* Im-3m Ta(110) on Pmmn CuTe(001): ML-r2SCAN+rVV10 (remark: this method failed a lab check) work per unit area to separate the interface into two free surfaces 2.09 J/m2
* amorphous 57.5Al2O3·29.9HfO2·12.6SrO: ML-DFT (r2SCAN) (remark: a learned potential made the glass) static dielectric constant ε0 10.8